* tetragonal PtTa3Rh4 intermetallic (space group P4/mmm, no. 123): ML-r2SCAN lightness (L*) 79.8
* tetragonal BaZn2Bi2 intermetallic (space group I4/mmm, no. 139): ML-r2SCAN lightness (L*) 78.8
* monoclinic Ti8ZnAgIr10 intermetallic (space group Cm, no. 8): ML-r2SCAN lightness (L*) 79.0
* monoclinic cobalt titanium sulfide (Co3TiS5) (space group C2/m, no. 12): ML-r2SCAN lightness (L*) 73.4
* monoclinic C13 Ge3 Nb1 Zr15 (space group Cm, no. 8): ML-r2SCAN lightness (L*) 74.4
* rhombohedral Ba3MgAl8 intermetallic (space group R3m, no. 160): ML-r2SCAN lightness (L*) 83.6
* Mg2Zn2Sn (space group Cmmm): ML-r2SCAN lightness (L*) 88.8
* monoclinic strontium cobalt aluminum oxide (Sr2CoAlO6) (space group C2/m, no. 12): ML-r2SCAN+U lightness (L*) 58.3